Output of a DFT surrogate (not simulated directly)

ML-r2SCAN+rVV10 predicts that mercury actinium fluoride (HgAcF$_5$) in P$\bar{1}$ has an estimated band gap E$_g$ of 3.32 eV. ML-r2SCAN gives Fr$_2$ZrB$_2$O$_6$ in R$\bar{3}$m a hole effective mass m$_p$* of 1.94 mₑ. ML-r2SCAN+rVV10 with HSE06 band edges predicts that cubic MgSe(100) with a layered LiNbO$_2$(0001) overlayer has a valence band offset (LiNbO$_2$ relative to MgSe) of 2.61 eV. ML-r2SCAN predicts that a single Zn ↔ In site swap in Zn-In compound ZnIn$_4$ in P3$_1$21 (charge: 0) has an E$_f$ (close antisite pair) of 0.18 eV. ML-r2SCAN predicts that Sr3Ac3Ti3Si3Te4S12 in Cmcm has a ΔH$_f$ of -1.69 eV per atom. ML-r2SCAN gives Ba3Ir2H12 in P-3m1 (remark: without LO-TO splitting) an ω$_{max}$(Γ) of 2126 cm⁻¹. ML-r2SCAN predicts that the Co-Ni compound Co$_4$Ni$_5$ in I4/mmm has a plasma frequency of 6.51 eV. ML-r2SCAN+rVV10 with HSE06 band edges predicts that half-Heusler ZrCoBi(100) with an orthorhombic GeS(100) overlayer has a valence band offset (GeS relative to ZrCoBi) of -0.33 eV.